Machine-learning estimates, not calculations

Within ML-estimated r2SCAN+rVV10, Pca21 HfO2(110) on Pnma P2O5(100) is found to have an interfacial work of separation of 0.82 J/m^2. Within ML-estimated r2SCAN+rVV10, Im-3m Na (110)/P6<sub>3</sub>/mcm Zr<sub>5</sub>Al<sub>3</sub>C (10-11) is found to have an interfacial work of separation of 1.15 J/m^2. Within ML-estimated r2SCAN+rVV10, Im-3m Ir<sub>3</sub>Ge<sub>7</sub> (110)/I-42m Cu<sub>2</sub>CdSiTe<sub>4</sub> (110) (remark: this method failed a lab check: work of separation) is found to have an interfacial work of separation of 1.29 J/m^2. F-43m ZnS (111)B/Fm-3m PbSe (111) was studied in ML-estimated r2SCAN+rVV10, where its interfacial work of separation equals 0.74 J/m^2.